Learned estimates of DFT results for possibly hypothetical materials:

Mg4TaNbB2N8 in Pmma
functional: ML-r2SCAN
polaron binding energy E_pol (electron): 114 meV

Mg2S3 in Cc
functional: ML-r2SCAN
polaron binding energy E_pol (electron): 74 meV

CaGaAlSe4 in P4/nbm
functional: ML-r²SCAN+rVV10 and r²SCAN
polaron binding energy E_pol (electron): 29 meV

HfAlCN in P3m1
functional: ML-r2SCAN
polaron binding energy E_pol (electron): 70 meV

YAsS4 in P21/m
functional: ML-r2SCAN
polaron binding energy E_pol (electron): 41 meV

Zr3N4 in R3m
functional: ML-r2SCAN
polaron binding energy E_pol (electron): 84 meV

Al4Zn9In2Se18 in R3
functional: ML-r²SCAN+rVV10 and r²SCAN
polaron binding energy E_pol (electron): 15 meV

Bi2O2(TeO4) in Ccce
functional: ML-r2SCAN
polaron binding energy E_pol (electron): 104 meV

MgHg2ZnSe4 in I-4
functional: ML-r²SCAN+rVV10 and r²SCAN
polaron binding energy E_pol (electron): 8 meV

BeGeSb2 in I-42d
functional: ML-r2SCAN
polaron binding energy E_pol (electron): 0 meV

In3ScN4 in Cm
functional: ML-r2SCAN
polaron binding energy E_pol (electron): 25 meV

MgSc2Ga2S6O2 in Cc
functional: ML-r²SCAN+rVV10 and r²SCAN
polaron binding energy E_pol (electron): 112 meV

Ag2SiS3 in Cmc21
functional: ML-r2SCAN
polaron binding energy E_pol (electron): 17 meV

La3YO6 in R-3
functional: ML-r2SCAN
polaron binding energy E_pol (electron): 148 meV

Ge2SiO6 in C2/c
functional: ML-r2SCAN
polaron binding energy E_pol (electron): 148 meV

BaSrSi2Sn2Ge5 in Pnma
functional: ML-r2SCAN
polaron binding energy E_pol (electron): 5 meV